Formula, Symmetry, Theory, "Average lattice thermal conductivity κ_L at 300 K without isotope scattering (Boltzmann transport equation, r2SCAN) [W/(m K)]"
BeCu2S4Sn, I-4, ML-r2SCAN, 7.1